Estimates for ideal, clean interfaces

- Hf3Ge (110) (P4_2/n) grown on CaTiO3 (001) (Pnma): estimated r2SCAN+rVV10 (remark: this method failed a lab check: work of separation) separation work 2.68 J/m^2
- Pm-3m ScPt3(111) on Fm-3m Rb2S(111): estimated r2SCAN+rVV10 (remark: this method failed a lab check: work of separation) separation work 1.08 J/m^2
- TaN (100) (Fm-3m) grown on YPo (100) (Fm-3m): estimated r2SCAN+rVV10 separation work 1.39 J/m^2
- Gd2BiO2 (103) (I4/mmm) grown on K2PtS2 (011) (Immm): estimated r2SCAN+rVV10 (remark: this method failed a lab check: work of separation) separation work 0.66 J/m^2